| Crystal | Symmetry | Method | V/N [Å³/atom] |
|---|---|---|---|
| CoBi2TePd3 | Cmmm | ML-r²SCAN+rVV10 | 20.5 |
| NbBrCl | P3m1 | ML-r²SCAN+rVV10 | 23.1 |